To the reader: each result here is what a machine-learned model estimates the named functional would give, not a calculation or measurement. Some random noise has been added.

ML-estimated DFT (r2SCAN) puts the interfacial segregation energy for an interstitial O atom at the interface that Ge(111) forms with Bi (remark: an idealized interface) at -0.48 eV.
For a system consisting of Au at an interstitial site at the interface of PtZn on Si(001) (remark: an idealized interface), the ML-estimated DFT (r2SCAN) segregation energy (final minus initial energy as the dopant leaves the semiconductor interior for the best interface site) is -1.8 eV.
Note on the O_i defect located at the Si(001)/Mg0.8Al0.2O1.1 boundary (remark: an idealized interface; a learned potential made the glass): segregation energy (dopant energy at the best interface site minus that inside the semiconductor) with ML-estimated DFT (r2SCAN) is -0.9 eV.
ML-estimated DFT (r2SCAN) puts the best-site segregation energy for Co at an interstitial site at an interface site in the YGe/Si(001) stack (remark: an idealized interface) at -2.4 eV.
We consider an extra Pd atom between lattice sites at the boundary between Ge(111) and a film of NiSi2 (fluorite type) (remark: an idealized interface), for which the ML-estimated DFT (r2SCAN) segregation energy per atom (most stable interface position minus a position inside the semiconductor) is about -1.0 eV.
At the ML-estimated DFT (r2SCAN) level, the segregation energy (minimum dopant energy over interface sites minus its energy within the semiconductor) for Al on a host lattice site at the interface between Mo2C and Si(110) (remark: an idealized interface) is -0.7 eV.
